Predictions of a model fitted to DFT (not first-principles results):

With ML-DFT (r2SCAN), we obtain for the (0001) surface of Sr3Bi6Te8O4 (R-3m) an E$_{vac}$ − E$_{VBM}$ of 5.49 eV.
With an ML model of the study of a defect (r2SCAN+rVV10, against HSE06's band edges), we obtain for Fe$_{\mathrm{i}}$ in CsSn$_2$Br$_5$ (I4/mcm, no. 140) (remark: further charges may be stable) a ΔE$_f$ of the defect at midgap under optimal growth conditions for its formation of 1.34 eV.
With ML-HSE06, on the structure from r2SCAN, we obtain for Ag$_4$Nb$_2$O$_7$ (P$\bar{3}$m1, no. 164) an ion-clamped dielectric constant from the HSE06 hybrid functional of 4.98.
With ML-r2SCAN+rVV10, we obtain for Pt(111) on a Ni$_2$Si(101) substrate (remark: this method failed a lab check) a work of separation of 4.15 J m⁻².
With ML-DFT (r2SCAN), we obtain for the (102) surface plane of AgGaTe$_2$ (I$\bar{4}$2d, no. 122) a surface energy γ of 0.30 J m⁻².
Calculations on the (110) surface plane of LiAlIn$_2$ (Fm$\bar{3}$m, no. 225) with ML-r2SCAN+rVV10 yield a surface energy γ of 0.58 J m⁻².
Calculations on V2B3 on N-terminated diamond(111) with ML-DFT (r2SCAN) yield an interfacial energy of 4.96 J m⁻².
Calculations on an amorphous SiO$_2$–HfO$_2$ dielectric stack incorporating a layer of Po–Y–O with cation fractions of 75% Po and 25% Y with ML-DFT (r2SCAN) (remark: a learned potential made the glass; this method failed a lab check; the HfO2 is largely crystalline) yield a ΔV$_{th}$ of -0.780 V.
With ML-DFT (r2SCAN), we obtain for the (100) surface plane of MgCu$_2$Ge (Pnma, no. 62) a surface energy γ of 0.97 J m⁻².
With ML-DFT (r2SCAN), we obtain for TaNb$_5$W$_6$ (Immm, no. 71) a plasma frequency of 7.67 eV.
With ML-DFT (r2SCAN), we obtain for the (011) surface plane of Ca$_2$Pd$_2$Pt (Immm, no. 71) a surface energy γ of 1.06 J m⁻².
Calculations on amorphous Zr65Co28Ni7 with ML-DFT (r2SCAN) (remark: a learned potential made the glass) yield a density ρ of 7.20 g/cm³.
With ML-r2SCAN+U and HSE06, we obtain for MgPt$_3$O$_6$ (Cmmm, no. 65) a static dielectric constant κ of 12.4.
With ML-DFT (r2SCAN), we obtain for Ni2Ga3 on diamond(001) an interfacial energy of 4.26 J m⁻².
Calculations on TiN(100) [Fm$\bar{3}$m] on a SiC(100) [F$\bar{4}$3m] substrate, fit 2 with ML-r2SCAN+rVV10 (remark: this method failed a lab check) yield a work of separation of 3.15 J m⁻².
With ML-r2SCAN+rVV10, we obtain for InS (C2/m, no. 12) (remark: without LO-TO splitting) a top zone-centre optical mode of 314 cm^-1.
With ML-r2SCAN+rVV10 with HSE06 band edges, we obtain for GaN(110) [F$\bar{4}$3m] on KCl(110) [Fm$\bar{3}$m] a VBM of GaN relative to KCl of 2.23 eV.
With ML-DFT (r2SCAN), we obtain for Gd$_3$ThCo$_{12}$Ni$_4$Pt$_4$ (P$\bar{6}$m2, no. 187) a plasma frequency of 2.83 eV.
With ML-r2SCAN+rVV10, we obtain for Sr and As on each other's sites in SrCo3As2 (P-1) (charge: 0) a formation energy of a close antisite pair of 4.15 eV.
With ML-r2SCAN with HSE06's shift, we obtain for amorphous Zr$_{0.64}$Hf$_{0.16}$Al$_{0.12}$Si$_{0.08}$O$_{0.776}$N$_{0.776}$ (remark: a learned potential made the glass; this method failed a lab check) a predicted Tauc gap of 3.20 eV.
With ML-DFT (r2SCAN), we obtain for Si(111) contacted by V$_2$Ga$_5$, with segregated Sn an interfacial energy of 1.11 J m⁻².
Calculations on amorphous 84.7SnO$_2$·5.8In$_2$O$_3$·9.5PbO with ML-r2SCAN+rVV10 (remark: a learned potential made the glass) yield a density ρ of 6.74 g/cm³.
With an ML model of a learned potential, we obtain for amorphous Si51Mn30Pt11Ti8 oxide a density ρ of 3.09 g/cm³.
With ML-DFT (r2SCAN), we obtain for HfTiSnPb (I4/mmm, no. 139) a resistivity ρ at 300 K of 37.2 μΩ cm.